Approximate values: calculated results with some random noise added.

According to approximate r2SCAN, the ΔE (substituting for Al in bulk AlAs, relative to the main interface site) for In incorporated on Al or Ga sites at the AlAs/GaAs(001) heterojunction interface (impurity sheet density 1.56×10¹⁴ cm⁻²) equals 0.02 eV.
We report the approximate HSE06 + spin-orbit coupling valence band offset ΔE_v (positive if lower in In0.125Al0.75Ga0.125N) for the AlN/In0.125Al0.75Ga0.125N interface, (0001) orientation, at the in-plane lattice constant of In0.0625Al0.9375N (remark: this method failed a lab check: barrier for holes) as about -0.4 eV.
Approximate HSE06 + spin-orbit coupling | the Ge0.1875Si0.8125/Sn0.03125Si0.96875 interface, (001) orientation, at the in-plane lattice constant of Si0.96875Sn0.03125 | valence band offset ΔE_v (positive if lower in Si0.96875Sn0.03125) | about 0.2 eV
As for carbon incorporated on the arsenic sublattice adjacent to beryllium incorporated on the gallium sublattice (CAs–BeGa) in cubic gallium arsenide, the minimum computed energy of the pair at 4.7 Å relative to the pair at its shortest separation (total charge -2) with approximate r2SCAN comes out at -0.16 eV.
Checked the approximate HSE06 binding energy of the complex (isolated defects minus complex) for (Si_Hf-Ta_Hf)[2+] from Si_Hf[+] + Ta_Hf[+] for Si on Hf's site next to Ta on Hf's site in HfZrO4 (Pc, an ordered alloy) and got about -0.39 eV.
This section concerns chromium diffusing interstitially in monoclinic zirconia (P21/c, #14, q = +3, unpaired electrons: 3), whose 3D migration energy E_m (upper bound) in approximate r2SCAN is 2.78 eV.
As for a Σ9(221) Rh grain boundary with B segregated to interstitial site 1, O to site 2 and S to site 3, the GB segregation energy E_seg per defect with approximate r2SCAN comes out at -1.21 eV.
Note on the Ni impurity in Rh at T = 450 K: free energy of grain boundary segregation with approximate r2SCAN is about 0.0 eV.
With approximate r2SCAN+rVV10 with HSE06 band edges, the conduction band offset ΔE_c (positive if lower in WSe2) for a bilayer with W0.5Mo0.5Se2 on top of WSe2 is -0.24 eV.
The approximate r2SCAN+rVV10 with HSE06 band edges value of the p-type SBH for L12 HfIr3(100) deposited on tetragonal Hg2GeSe4(001) (remark: this method failed a lab check: a barrier's change between two metals on one substrate) is about 0.39 eV.
For the sulfur–vacancy pair moving on the oxygen sublattice in hexagonal lanthanum oxide (P-3m1, #164, q = 0) (remark: At the highest saddle the closed shell isn't the lowest electronic state; In r2SCAN a state with 2 unpaired electrons is lower at the lowest form or the saddle, and no path was calculated in it), approximate HSE06 gives the energy of the highest-lying transition state in which the impurity atom moves as 3.23 eV.
For the tin–vacancy pair moving on the titanium sublattice in rock-salt titanium carbide (Fm-3m, #225) (remark: The search reached its limit of time before it had tried every likely hop, so a lower path is likelier than usual; In r2SCAN the search met a form with two or more host atoms on other elements' sites, 4.6 eV under the path's top; The C atoms round a vacancy of Ti can bond to each other in many ways, of which a search meets only some), we find the approximate r2SCAN 3D migration barrier to be 6.1 eV.
Turning to scandium incorporated on the hafnium sublattice adjacent to magnesium incorporated on the hafnium sublattice (ScHf–MgHf) in hafnium oxide (Pca21, #29) (remark: the host may rearrange around Mg_Hf(+1)), the approximate HSE06 binding energy of the complex (isolated defects minus complex) for (Mg_Hf-Sc_Hf)[0] from Mg_Hf[+] + Sc_Hf[-] amounts to 0.95 eV.
Using approximate HSE06, we find that the binding energy of the complex (isolated defects minus complex) for neutral pair from neutral constituents for a nitrogen vacancy adjacent to an oxygen antisite on the nitrogen site (VN–ON) in sinoite (disilicon dinitride oxide) (remark: v_N(0) can rearrange into a lower defect; v_N can rearrange into a lower defect) is 3.4 eV.
When the Ir impurity in Cu at T = 750 K is treated with approximate r2SCAN, the free energy of grain boundary segregation is -0.22 eV.
In the approximate r2SCAN description of Fe incorporated on Al or Ga sites at the Al0.25Ga0.75As/GaAs(001) heterojunction interface (impurity sheet density 1.56×10¹⁴ cm⁻²), the energy for Ga-site substitution in the second Al0.25Ga0.75As atomic layer with respect to the main interfacial site is 0.01 eV.
The relative energy when substituting for Ga in the first GaN atomic layer (main interface site = 0) obtained with approximate HSE06 for Si incorporated on Al or Ga sites at the AlN/GaN(0001) heterojunction interface (impurity sheet density 2.85×10¹⁴ cm⁻²) is about 0.20 eV.
